None of the values below was calculated or measured; each is a machine-learned estimate of what the named method would yield. Some random noise has been added.

Note that the estimated r2SCAN segregation energy (best interface site versus semiconductor bulk, negative values favour pile-up) for the C_i defect at the plane of contact between nickel monosilicide (MnP type) and germanium(111) (remark: an idealized interface) is about -1.6 eV.
The estimated HSE06 functional places the binding energy of the complex (isolated defects minus complex) for neutral defects for a gold–chlorine defect pair (Au<sub>i</sub>–Cl<sub>i</sub>) in indium phosphide at 1.15 eV.
Property: binding energy (positive if they attract) (between neutral defects); system: the complex formed by an Al interstitial and a Cr interstitial in α-quartz GeO2 (P3_121); estimated HSE06 value: 1.4 eV.
The estimated HSE06 pair binding energy (energy released on pairing) for neutral pair from neutral constituents for interstitial Sc next to a substitutional Ba dopant in silicon is 2.74 eV.
The estimated HSE06 value of the vacancy-dopant cluster binding energy (amount by which the neutral cluster lies below all its isolated neutral parts) for a cluster of one P and one C substituted next to a vacancy in germanium (Ge) is about 1.65 eV.
Property: E_bind for neutral defects (energy released on pairing); system: a manganese substitutional complexed with a zinc substitutional in cubic diamond (carbon); estimated HSE06 value: 0.7 eV.
We report the estimated HSE06 binding energy of the complex (neutral defects, positive = bound) for Ag on Be's site next to interstitial Ta in bromellite (BeO) as 7.5 eV.
Here the best-site segregation energy (interface minus semiconductor interior) for sulfur on the Si sublattice at the interface of trinickel silicide on SiGe(001) (remark: an idealized interface) is given by estimated r2SCAN as -2.19 eV.
Estimated HSE06 predicts the binding energy (neutral defects, isolated defects minus complex) for the complex formed by zirconium at an interstitial site and a strontium dopant on a silicon site in zinc-blende Si0.5Ge0.5 (F-43m, atomically ordered alloy) to be 2.7 eV.
